{"formula": "La3WO6", "sg": "R-3, No. 148", "case": "at 300 K", "xc": "ML-r²SCAN+U", "median free path (heat carriers) [nm]": 84}
{"formula": "HgZnSeS", "sg": "R3m, No. 160", "case": "at 300 K", "xc": "ML-r2SCAN", "median free path (heat carriers) [nm]": 8}
{"formula": "Cs3CuO3", "sg": "C2/m", "case": "at 300 K", "xc": "ML-r²SCAN+U", "median free path (heat carriers) [nm]": 8}
{"formula": "Ba3InCrO6", "sg": "R-3c, No. 167", "case": "at 300 K", "xc": "ML-r²SCAN+U", "median free path (heat carriers) [nm]": 38}
{"formula": "ScCrTaO6", "sg": "P4_2nm, No. 102", "case": "at 300 K", "xc": "ML-r²SCAN+U", "median free path (heat carriers) [nm]": 22}
{"formula": "SrZnV2O7", "sg": "P2_1/c, No. 14", "case": "at 300 K", "xc": "ML-r2SCAN", "median free path (heat carriers) [nm]": 19}
{"formula": "PtS", "sg": "P6_222, No. 180", "case": "at 300 K", "xc": "ML-r2SCAN", "median free path (heat carriers) [nm]": 171}
{"formula": "CoIr2O4", "sg": "Fd-3m, No. 227", "case": "at 300 K", "xc": "ML-r²SCAN+U", "median free path (heat carriers) [nm]": 178}
{"formula": "NiHfAsO6", "sg": "P2_1, No. 4", "case": "at 300 K", "xc": "ML-r²SCAN+U", "median free path (heat carriers) [nm]": 34}
{"formula": "ZrRhP", "sg": "F-43m, No. 216", "case": "at 300 K", "xc": "ML-r2SCAN", "median free path (heat carriers) [nm]": 54}
{"formula": "GeSi2As3", "sg": "C2/m, No. 12", "case": "at 300 K", "xc": "ML-r²SCAN+rVV10", "median free path (heat carriers) [nm]": 130}
{"formula": "NaInCl4", "sg": "Pbcn, No. 60", "case": "at 300 K", "xc": "ML-r²SCAN+rVV10", "median free path (heat carriers) [nm]": 10}
{"formula": "MgZnIr4S8", "sg": "P1, No. 1", "case": "at 300 K", "xc": "ML-r2SCAN", "median free path (heat carriers) [nm]": 160}
{"formula": "RbScHBP2O9", "sg": "Cmcm, No. 63", "case": "at 300 K", "xc": "ML-r2SCAN", "median free path (heat carriers) [nm]": 8}
{"formula": "Mg3Bi2", "sg": "P-3m1", "case": "at 300 K", "xc": "ML-r²SCAN+rVV10", "median free path (heat carriers) [nm]": 12}
{"formula": "Ba4MgZnSb2As2", "sg": "Ibam", "case": "at 300 K", "xc": "ML-r²SCAN+rVV10", "median free path (heat carriers) [nm]": 19}
{"formula": "Sr2MnAs2", "sg": "Cmc21", "case": "at 300 K", "xc": "ML-r²SCAN+rVV10", "median free path (heat carriers) [nm]": 26}
{"formula": "C16H11NOS2", "sg": "P-1, No. 2", "case": "at 300 K", "xc": "ML-r2SCAN", "median free path (heat carriers) [nm]": 12}
{"formula": "ZrMo2O6", "sg": "R3m", "case": "at 300 K", "xc": "ML-r2SCAN", "median free path (heat carriers) [nm]": 41}
{"formula": "AsO2", "sg": "Pnma, No. 62", "case": "at 300 K", "xc": "ML-r²SCAN+rVV10", "median free path (heat carriers) [nm]": 10}
{"formula": "SrLaAgHgO4", "sg": "P2/m, No. 10", "case": "at 300 K", "xc": "ML-r2SCAN", "median free path (heat carriers) [nm]": 52}
{"formula": "Y2CuC4O10", "sg": "P2_1/c, No. 14", "case": "at 300 K", "xc": "ML-r2SCAN", "median free path (heat carriers) [nm]": 25}
{"formula": "NaLiO3", "sg": "R-3, No. 148", "case": "at 300 K", "xc": "ML-r2SCAN", "median free path (heat carriers) [nm]": 9}
{"formula": "CaZn2TeO6", "sg": "R3, No. 146", "case": "at 300 K", "xc": "ML-r2SCAN", "median free path (heat carriers) [nm]": 12}